Machine-learning estimates, not calculations

| compound | theory | remark | separation work [J/m2] |
|---|---|---|---|
| tetragonal Hf₃Si₂(110)/orthorhombic Sr₂SnS₄(010) interface | ML-estimated r²SCAN+rVV10 | this method failed a lab check: work of separation | 3.01 |
| I41md TaP(001) on Pm-3m BaNbO3(100) | ML-estimated r²SCAN+rVV10 | - | 2.97 |
| Pm-3m KZnF3(100) on Fm-3m SnF3(100) | ML-estimated r²SCAN+rVV10 | - | 0.47 |
| P4/mmm CuAu(001) on Fm-3m Rb2TeCl6(100) | ML-estimated r²SCAN+rVV10 | this method failed a lab check: work of separation | 0.45 |